Estimated by a model fitted to DFT

1. I4/mcm BaTe2(112) on F-43m ZnSe(110): estimated r2SCAN+rVV10 W_sep 0.54 J m-2
2. I4_1md niobium arsenide (101)/P4/mbm Hf3Ge2(111) junction: estimated r2SCAN+rVV10 W_sep 3.44 J m-2
3. P42/mnm GeO2(101) on Fm-3m RbH(100): estimated r2SCAN+rVV10 W_sep 0.63 J m-2
4. Fd-3m SrPd2(100)/Fm-3m palladium(100) junction: estimated r2SCAN+rVV10 W_sep 3.1 J m-2
5. Im-3m iron(110)/R-3m RbSmO2(0001) junction: estimated r2SCAN+rVV10 (remark: this method failed a lab check: work of separation) W_sep 0.47 J m-2
6. Pbcn divanadium carbide (010)/Pnma gadolinium aluminate (110) junction: estimated r2SCAN+rVV10 (remark: this method failed a lab check: work of separation) W_sep 2.82 J m-2
7. P4_2/n Hf3Ge(100)/Fm-3m gold(100) junction: estimated r2SCAN+rVV10 W_sep 3.89 J m-2
8. R-3m NaInSe2(10-14)/F-43m indium phosphide (110) junction: estimated r2SCAN+rVV10 W_sep 0.6 J m-2
9. P63/mmc Zr3Al3C5(0001) on Fdd2 Y3Ge5(001): estimated r2SCAN+rVV10 W_sep 2.16 J m-2
10. Ibam V6Si5(011)/Fd-3m YRh2(110) junction: estimated r2SCAN+rVV10 W_sep 4.24 J m-2
11. Fd-3m LiGa(100)/P4/mmm Sr2Nb5O9(001) junction: estimated r2SCAN+rVV10 W_sep 1.64 J m-2
12. gallium(010)/Ta-terminated ditantalum nitride (0001) (ε-Fe2N type): estimated r2SCAN+rVV10 (remark: this method has passed no lab check, and failed one on pairs that react) W_sep 3.73 J m-2
13. Cmce cobalt digermanide (201)/Pnma SrNbO3(100) junction: estimated r2SCAN+rVV10 W_sep 2.24 J m-2
14. Fd-3m YNi2(110)/Fm-3m thallium hexachloroplatinate (110) junction: estimated r2SCAN+rVV10 (remark: this method failed a lab check: work of separation) W_sep 2.3 J m-2
15. P4/nmm TaMoN(001) on I4/mmm CaO2(001): estimated r2SCAN+rVV10 (remark: this method failed a lab check: work of separation) W_sep 0.96 J m-2
16. Pnnm copper diselenide (010)/Pnma copper antimony disulfide (100) junction: estimated r2SCAN+rVV10 (remark: this method failed a lab check: work of separation) W_sep 0.37 J m-2
17. Pm-3m MgAu(111)/Pm-3m HoTl(111) junction: estimated r2SCAN+rVV10 W_sep 2.2 J m-2
18. Fm-3m erbium antimonide (100)/I-42m Zr3GeO8(001) junction: estimated r2SCAN+rVV10 (remark: this method failed a lab check: work of separation) W_sep 1.09 J m-2
19. iron(110)/barium oxide (001) (rock salt type): estimated r2SCAN+rVV10 (remark: this method failed a lab check: a work of adhesion's change between two substrates) W_sep 0.92 J m-2
20. Pbcn divanadium carbide (111)/P2_1/c hafnium oxide (11-1) junction: estimated r2SCAN+rVV10 (remark: this method failed a lab check: work of separation) W_sep 2.77 J m-2
21. P6_3/mcm Hf5Si3(10-11)/Fm-3m lithium sulfide (110) junction: estimated r2SCAN+rVV10 (remark: this method failed a lab check: work of separation) W_sep 1.18 J m-2
22. Pnma nickel germanide (101)/C2/m scandium disilicate (110) junction: estimated r2SCAN+rVV10 (remark: this method failed a lab check: work of separation) W_sep 0.87 J m-2
23. R-3m calcium cyanamide (11-20)/I-42d copper aluminum disulfide (101) junction: estimated r2SCAN+rVV10 W_sep 1.68 J m-2
24. R-3m barium hexafluorotitanate (10-10)/Pnma barium iodide (100) junction: estimated r2SCAN+rVV10 W_sep 0.35 J m-2